Values estimated by a neural network for known or invented materials:

ML-HSE06 run on monoclinic Ni2SnGe (P21/c) finished: predicted energy band gap = 0.00 eV
ML-HSE06 run on SrPbF4 (P4/nmm) finished: predicted energy band gap = 5.73 eV
ML-HSE06 run on tetragonal CuAlC2 (I-42d) finished: predicted energy band gap = 1.00 eV
ML-HSE06 run on monoclinic BaSnSi3O9 (P21) finished: predicted energy band gap = 5.89 eV
ML-HSE06 run on trigonal Nd2Mn3O9 (P-3c1) (remark: 4f levels left out) finished: predicted energy band gap = 2.56 eV
ML-DD-RSH-CAM with spin-orbit coupling run on rhombohedral Ca5Hg4Te7S2 (R3m) finished: predicted energy band gap = 1.26 eV
ML-HSE06 run on cubic Zn3NF3 (Pm-3m) finished: predicted energy band gap = 3.00 eV
ML-HSE06 run on orthorhombic CH3Br (Cmc21) finished: predicted energy band gap = 5.90 eV